Neural-network predictions for known or invented materials (not simulated directly):

compound	method	GB segregation free energy [eV]
Ta with Mn in solid solution (800 K)	ML-r²SCAN	-0.69